{"compound": "Ag₄Cu₂Ca₃", "space_group": "C2/m, monoclinic", "method": "ML-r2SCAN", "optical reflectivity R at 633 nm [%]": 66}
{"compound": "CaLa6Mg5", "space_group": "Cmmm", "method": "ML-r2SCAN", "optical reflectivity R at 633 nm [%]": 63}
{"compound": "SrCo3Ge2", "space_group": "P63/mmc", "method": "ML-r2SCAN", "optical reflectivity R at 633 nm [%]": 54}
{"compound": "Rh₉PrCa₂", "space_group": "Ama2, orthorhombic", "method": "ML-r2SCAN", "optical reflectivity R at 633 nm [%]": 68}
{"compound": "IrPd₆Zr", "space_group": "P4/mmm, tetragonal", "method": "ML-r2SCAN", "optical reflectivity R at 633 nm [%]": 58}
{"compound": "Y₈As₃PS₄", "space_group": "R3̄m, rhombohedral", "method": "ML-r2SCAN", "optical reflectivity R at 633 nm [%]": 10}
{"compound": "LaPt2Rh4", "space_group": "I4/mmm", "method": "ML-r2SCAN", "optical reflectivity R at 633 nm [%]": 66}
{"compound": "AuIrTi", "space_group": "Cmcm, orthorhombic", "method": "ML-r2SCAN", "optical reflectivity R at 633 nm [%]": 55}
{"compound": "La₂Y₆AsTe₃", "space_group": "C2/m, monoclinic", "method": "ML-r2SCAN+rVV10", "optical reflectivity R at 633 nm [%]": 42}
{"compound": "RhPt₄VAl₉", "space_group": "R32, rhombohedral", "method": "ML-r2SCAN", "optical reflectivity R at 633 nm [%]": 47}
{"compound": "ScZnGa", "space_group": "P-6m2", "method": "ML-r2SCAN", "optical reflectivity R at 633 nm [%]": 51}
{"compound": "Pt₄Y", "space_group": "Imma, orthorhombic", "method": "ML-r2SCAN", "optical reflectivity R at 633 nm [%]": 59}
{"compound": "Zn₂NiP₂", "space_group": "I4mm, tetragonal", "method": "ML-r2SCAN", "optical reflectivity R at 633 nm [%]": 43}
{"compound": "NaCl-type dysprosium monoselenide", "method": "ML-r2SCAN+rVV10", "optical reflectivity R at 633 nm [%]": 79}
{"compound": "La2FePd6", "space_group": "P-3m1", "method": "ML-r2SCAN", "optical reflectivity R at 633 nm [%]": 52}
{"compound": "SnRhP", "space_group": "I41md", "method": "ML-r2SCAN", "optical reflectivity R at 633 nm [%]": 48}
{"compound": "Ru₃Ir₆UCe₂", "space_group": "P4/mmm, tetragonal", "method": "ML-r2SCAN", "optical reflectivity R at 633 nm [%]": 64}
{"compound": "Zr₂Al₆Tc₆Ge₂PdAu₃", "space_group": "C2/m, monoclinic", "method": "ML-r2SCAN", "optical reflectivity R at 633 nm [%]": 52}
{"compound": "Ga₂IrY₂", "space_group": "C2/m, monoclinic", "method": "ML-r2SCAN", "optical reflectivity R at 633 nm [%]": 50}
{"compound": "Co₃MnLa₂", "space_group": "P6₃/mmc, hexagonal", "method": "ML-r2SCAN", "optical reflectivity R at 633 nm [%]": 59}
{"compound": "CuHf₆C₄", "space_group": "Cmcm, orthorhombic", "method": "ML-r2SCAN", "optical reflectivity R at 633 nm [%]": 44}
{"compound": "Zn₄ScY", "space_group": "P6/mmm, hexagonal", "method": "ML-r2SCAN", "optical reflectivity R at 633 nm [%]": 52}
{"compound": "Ge₂Au₂Sb", "space_group": "P4/mbm, tetragonal", "method": "ML-r2SCAN", "optical reflectivity R at 633 nm [%]": 76}
{"compound": "Pd₂Mg₂La", "space_group": "I4/mmm, tetragonal", "method": "ML-r2SCAN", "optical reflectivity R at 633 nm [%]": 66}
{"compound": "Pt₃Zn₄PdLa₂", "space_group": "P4̄m2, tetragonal", "method": "ML-r2SCAN", "optical reflectivity R at 633 nm [%]": 57}
{"compound": "U7Re8Si7OsRu8", "space_group": "R3m", "method": "ML-r2SCAN", "optical reflectivity R at 633 nm [%]": 58}
{"compound": "CdPt₃Sb₂", "space_group": "Cmmm, orthorhombic", "method": "ML-r2SCAN", "optical reflectivity R at 633 nm [%]": 63}
{"compound": "Co₁₂Sr", "space_group": "I4/mmm, tetragonal", "method": "ML-r2SCAN", "optical reflectivity R at 633 nm [%]": 62}
{"compound": "WNi₉Cu₁₂Zn₃Ti₂", "space_group": "P4/mmm, tetragonal", "method": "ML-r2SCAN", "optical reflectivity R at 633 nm [%]": 65}
{"compound": "Sc2Ru3Ni", "space_group": "Cmmm", "method": "ML-r2SCAN", "optical reflectivity R at 633 nm [%]": 62}
{"compound": "RuNdSi₃", "space_group": "I4mm, tetragonal", "method": "ML-r2SCAN", "optical reflectivity R at 633 nm [%]": 57}
{"compound": "AlZnGa₂Mg", "space_group": "P3m1, trigonal", "method": "ML-r2SCAN", "optical reflectivity R at 633 nm [%]": 76}